crystal & space group & system & functional & remark & result \\
\hline
La$_{10}$In$_{3}$AgSb$_{2}$ & #70 & - & ML-r²SCAN & - & plasma frequency 1.47 eV \\
Al$_{0.1875}$In$_{0.8125}$As–GaSb$_{0.5}$As$_{0.5}$ heterointerface grown on GaAs(001) & - & - & ML-HSE06 with spin–orbit coupling & this method failed a lab check & E$_{c}$(GaAs$_{0.5}$Sb$_{0.5}$) - E$_{c}$(In$_{0.8125}$Al$_{0.1875}$As) 0.52 eV \\
Os(0001) on MgWO4(−111) (wolframite structure) & - & - & ML-r2SCAN+rVV10 & this method failed a lab check & interface separation energy 1.24 J/m² \\
NiPt2Cu & I4/mmm & Ni and Pt on each other's sites, charge: 0 & ML-r²SCAN & - & energy required to interchange two atoms on nearby lattice sites 0.27 eV \\
Y2Si3Ge6N14 & Amm2 & - & ML-r2SCAN+rVV10 & - & predicted band gap 3.05 eV \\
GaSb$_{0.875}$As$_{0.125}$–In$_{0.5625}$Ga$_{0.4375}$As$_{0.8125}$Sb$_{0.1875}$ heterointerface grown on InP(001) & - & - & ML-HSE06 with spin–orbit coupling & this method failed a lab check & E$_{v}$(GaAs$_{0.125}$Sb$_{0.875}$) - E$_{v}$(In$_{0.5625}$Ga$_{0.4375}$As$_{0.8125}$Sb$_{0.1875}$) 0.47 eV \\
Lu$_{2}$MgO$_{4}$ & #55 & - & ML-r2SCAN+U & - & formation energy per atom -3.57 eV per atom \\
ScHf$_{2}$B$_{6}$(0001) surface & #191 & - & ML-RPBE & - & DFT (RPBE) adsorption energy for N* -1.66 eV \\